ML-r2SCAN meta-GGA gives triclinic Mo2Cu13 (P-1) a plasma frequency of 3.48 eV.
ML-r2SCAN+rVV10 predicts that a CaTiO3(100) (Pnma)/BN(110) (F-43m) junction (remark: this method failed a lab check) has a separation work of 1.58 J m-2.
ML-r2SCAN with HSE06 band edges gives a Zr2Pd/β-Ga2O3(100) stack (remark: this method failed a lab check) a Schottky barrier Φn of 0.09 eV.
ML-HSE06 hybrid DFT gives interstitial S in MnS (P4/nmm) (remark: further charges may be stable) a donor level (0/+) above Ev of 0.31 eV.